Q: What does ML-HSE06 on a learned potential's paths give for potassium vacancy (V_{K}) diffusion in K2SeO3 [P21/c, No. 14] (ion charge: 1, path: the easiest)?
A: The E_mig is 0.40 eV.

Task: estimate the ML-r²SCAN on a learned potential's paths result for nitrogen vacancy (V_{N}) diffusion in Fe3AuN [Pm-3m, No. 221] (path: the easiest).
Answer: E_mig 2.99 eV

Q: What does ML-HSE06 on a learned potential's paths give for sulfur diffusing interstitially in Zn3Te2S [Cmc21, No. 36] (path: the easiest)?
A: The E_mig is 0.60 eV.

Task: estimate the ML-HSE06 on a learned potential's paths result for cadmium diffusing interstitially in Al6Cd5In4O20 [P-31m, No. 162] (ion charge: 2, path: the easiest).
Answer: E_mig 0.64 eV

Task: estimate the ML-r²SCAN on a learned potential's paths result for palladium diffusing interstitially in CaPd3Ga [P4/nmm, No. 129] (path: the easiest).
Answer: E_mig 0.42 eV

Q: What does ML-r²SCAN on a learned potential's paths give for V migration by the vacancy mechanism in V2IrC [R3m] (path: the easiest)?
A: The E_mig is 2.55 eV.

Task: estimate the ML-r²SCAN on a learned potential's paths result for radium vacancy (V_{Ra}) diffusion in Ra3IrO6 [R-3, No. 148] (ion charge: 2, path: the easiest).
Answer: E_mig 1.09 eV

Task: estimate the ML-r²SCAN on a learned potential's paths result for oxygen vacancy (V_{O}) diffusion in Sc3AuO [P4/mbm, No. 127] (path: the easiest).
Answer: E_mig 3.09 eV

Q: What does ML-HSE06 on a learned potential's paths give for Al migration by the interstitial mechanism in In3AlSb4 [P-43m] (charge: 3, path: the easiest)?
A: The E_mig is 0.95 eV.

Q: What does ML-HSE06 on a learned potential's paths give for N migration by the interstitial mechanism in SrGeN2 [Pbca] (charge: 2, path: the easiest)?
A: The E_mig is 0.97 eV.

Q: What does ML-r²SCAN on a learned potential's paths give for barium vacancy (V_{Ba}) diffusion in BaYON [Pca21, No. 29] (ion charge: 2, path: the easiest)?
A: The E_mig is 0.89 eV.

Task: estimate the ML-r²SCAN on a learned potential's paths result for aluminum vacancy (V_{Al}) diffusion in MoAl2 [I4/mmm, No. 139] (path: the easiest).
Answer: E_mig 0.55 eV

Q: What does ML-r²SCAN on a learned potential's paths give for oxygen vacancy (V_{O}) diffusion in Sc4Th3O12 [P-1, No. 2] (ion charge: -2, path: the easiest)?
A: The E_mig is 0.63 eV.

Q: What does ML-HSE06 on a learned potential's paths give for Co migration by the vacancy mechanism in Co2(TeO3)Cl2 [Pccn] (charge: 2, path: the easiest)?
A: The E_mig is 0.97 eV.

Q: What does ML-HSE06 on a learned potential's paths give for oxygen vacancy (V_{O}) diffusion in MgPdO3 [Aem2, No. 39] (ion charge: 2, path: the easiest)?
A: The E_mig is 1.46 eV.

Q: What does ML-r²SCAN+rVV10 on a learned potential's paths give for arsenic diffusing interstitially in In2SbAs [P-4m2, No. 115] (path: the easiest)?
A: The E_mig is 0.65 eV.